1. Hg2ZnS3 (Imm2), (010)-oriented surface: ML-r2SCAN surface energy per unit area 0.3 J/m2
2. TaW2ReS8 (Cm), (201)-oriented surface: ML-r2SCAN+rVV10 surface energy per unit area 0.8 J/m2